Machine-learning estimates, not calculations

Within surrogate r2SCAN+rVV10, pentatungsten trisilicide (101)/zinc hexafluorostannate (01-12) (remark: this method failed a lab check: work of separation) is found to have a work of separation per unit area of 1.17 J m⁻².
Within surrogate r2SCAN+rVV10, the interface between niobium(110) and calcium tungstate (001) (remark: this method failed a lab check: a work of adhesion's change between two substrates) is found to have an interface separation energy of 1.61 J m⁻².
tantalum tetratelluride (110)/indium(001) was studied in surrogate r2SCAN+rVV10, where its work of separation per unit area equals 0.59 J m⁻².
Within surrogate r2SCAN+rVV10, PbTi3O7(100)/chromium disilicide (10-10) is found to have a work of separation per unit area of 1.63 J m⁻².
P-6m2 WC(10-11) on P-31c Ti3O(10-11) was studied in surrogate r2SCAN+rVV10, where its work of separation per unit area equals 4.68 J m⁻².
gold(111)/Pt2Si3(0001) was studied in surrogate r2SCAN+rVV10, where its work of separation per unit area equals 2.24 J m⁻².
Within surrogate r2SCAN+rVV10, AuZn(100)/silicon carbide (100) [F-43m] (remark: this method failed a lab check: work of separation) is found to have a work of separation per unit area of 4.2 J m⁻².
mercury polonide (100)/scandium tantalate (010) was studied in surrogate r2SCAN+rVV10 (remark: this method failed a lab check: work of separation), where its work of separation per unit area equals 0.44 J m⁻².